Surrogate-model predictions for real and hypothetical materials:

ML-r²SCAN with HSE06 band edges predicts that Mg₂Cu/CdTe (110) (remark: this method failed a lab check) has an n-type Schottky barrier height of -0.01 eV.
ML-r²SCAN gives AlRh₂Mn₂ [I4/mmm, no. 139] a formation energy of -0.69 eV atom⁻¹.
ML-r²SCAN gives Au₅Al₃Ti(221) surface [P-43m, no. 215] a surface energy γ of 1.11 J/m^2.
ML-r²SCAN predicts that amorphous Ge-Al-Y-O (cation ratio Ge:Al:Y = 47:33:20) (remark: a learned potential made the glass) has an energy of formation of -2.74 eV atom⁻¹.